ML estimates for known or invented materials (not first-principles results):

[ML-r²SCAN] rhombohedral LaCd3PSe3 (R3m, #160): electronic permittivity by r2SCAN = 7.31
[ML-HSE06] BaMgCo2Rh2Se8 (Cm): electronic permittivity = 12.4
[ML-r²SCAN] BiAlGeO5 (C2/c): electronic permittivity = 4.48
[ML-r²SCAN] hexagonal LaSc3Ta3N9 (P-62c, #190): electronic permittivity = 10.3
[ML-HSE06] monoclinic Rb2LiPuCl6 (Cm, #8): electronic permittivity = 2.65
[ML-r²SCAN and r²SCAN+rVV10] monoclinic Ag2In2S3Se (C2, #5): electronic permittivity = 6.92
[ML-HSE06] triclinic BaSc2(TeO3)4 (P-1, #2): electronic permittivity = 3.68
[ML-r²SCAN] triclinic C2H5N3S2 (P1, #1): electronic permittivity by r2SCAN = 3.30
[ML-r²SCAN] monoclinic LiWO2(PO4) (P21/c, #14): electronic permittivity = 3.26
[ML-HSE06] cubic BaSrMgTeS6 (F-43m, #216): electronic permittivity = 6.39
[ML-HSE06] orthorhombic Gd4Ti3O12 (Aea2, #41): electronic permittivity = 4.61
[ML-r²SCAN and r²SCAN+rVV10] trigonal Sr3Al2HfO8 (P-3m1, #164): electronic permittivity = 3.36
[ML-r²SCAN and HSE06] monoclinic Mg5Ta2P2O15 (C2/m, #12): electronic permittivity = 3.04
[ML-HSE06] AgAlSeS (Pmm2): electronic permittivity = 5.45
[ML-HSE06] triclinic BiBeO(PO4) (P-1, #2): electronic permittivity = 3.49
[ML-r²SCAN] perovskite LaZrO2N: electronic permittivity = 6.34